amorphous La42Se37Al21 oxide / ML-r2SCAN (remark: a learned potential made the glass) / estimated band gap including tail states: 3.63 eV
amorphous 71.8SiO₂·17.9Ta₂O₅·10.3La₂O₃ / ML-HSE06 (remark: a learned potential made the glass) / estimated band gap including tail states: 5.27 eV
a-Ga₃₆Te₃₁Se₃₃ / ML-HSE06 (remark: a learned potential made the glass) / estimated electronic gap not counting tail states: 1.91 eV
amorphous S88Ti12 oxide / ML-r2SCAN (remark: a learned potential made the glass) / estimated band gap including tail states: 2.86 eV
a-Lu₂₈Se₇₂ / ML-r2SCAN+D3 (remark: a learned potential made the glass) / estimated electronic gap not counting tail states: 1.90 eV
a-Ge₁₂Sb₁₄Se₅₇S₁₇ / ML-HSE06 (remark: a learned potential made the glass) / estimated electronic gap not counting tail states: 2.11 eV
amorphous 61.8SiO₂·25.1MgO·4.7Ta₂O₅·8.4TiO₂ / ML-HSE06 (remark: a learned potential made the glass) / estimated band gap including tail states: 4.61 eV
a-Si₀.₇₇Ta₀.₂₃O₁.₁₄₇N₀.₆₄₅ / ML-r2SCAN (remark: a learned potential made the glass) / estimated band gap including tail states: 2.36 eV
amorphous 45.5SrO·19.8La₂O₃·34.7SiO₂ / ML-HSE06 (remark: a learned potential made the glass) / estimated band gap including tail states: 5.06 eV
a-Si₀.₉₃Sc₀.₀₇O₁.₁₉₆N₀.₅₁₃ / ML-r2SCAN (remark: a learned potential made the glass) / estimated band gap including tail states: 3.30 eV
a-Ge₂₇As₁₈S₅₅ / ML-r2SCAN+D3 (remark: a learned potential made the glass) / estimated electronic gap not counting tail states: 1.99 eV
amorphous Mg51Ge49 oxynitride with 6% N / ML-HSE06 (remark: a learned potential made the glass) / estimated band gap including tail states: 4.17 eV
amorphous Ti52Si31Mg17 oxide / ML-HSE06 (remark: a learned potential made the glass) / estimated band gap including tail states: 4.22 eV
amorphous 60.3Al₂O₃·12.1Y₂O₃·22.4SiO₂·5.2MgO / ML-r2SCAN (remark: a learned potential made the glass) / estimated band gap including tail states: 4.30 eV
a-Ge₉As₁₄Sb₃₁Te₂₀S₂₆ / ML-r2SCAN+D3 (remark: a learned potential made the glass) / estimated electronic gap not counting tail states: 1.25 eV
a-Si₀.₉₆La₀.₀₄O₁.₃₂N₀.₄₄ / ML-r2SCAN (remark: a learned potential made the glass) / estimated band gap including tail states: 3.51 eV
amorphous Si57Sr34La9 oxide / ML-HSE06 (remark: a learned potential made the glass) / estimated band gap including tail states: 5.51 eV
a-Sn₁₆As₈Se₇₆ / ML-r2SCAN+D3 (remark: a learned potential made the glass) / estimated electronic gap not counting tail states: 1.38 eV
a-Ga₂₃Ge₃₄Sb₉Te₃₄ / ML-HSE06 (remark: a learned potential made the glass) / estimated electronic gap not counting tail states: 1.48 eV
amorphous 63SiO₂·23.3Ta₂O₅·13.7Al₂O₃ / ML-HSE06 (remark: a learned potential made the glass) / estimated band gap including tail states: 4.92 eV
a-Mg₂₉Ge₃₆Se₃₅ / ML-HSE06 (remark: a learned potential made the glass) / estimated electronic gap not counting tail states: 2.25 eV
amorphous Si60Al34La6 oxynitride with 37% N / ML-HSE06 (remark: a learned potential made the glass) / estimated band gap including tail states: 4.37 eV
amorphous 63.5SiO₂·17.6Al₂O₃·18.8SrO / ML-HSE06 (remark: a learned potential made the glass) / estimated band gap including tail states: 5.56 eV
amorphous 29.7Al₂O₃·55.1SiO₂·15.2La₂O₃ / ML-r2SCAN (remark: a learned potential made the glass) / estimated band gap including tail states: 4.33 eV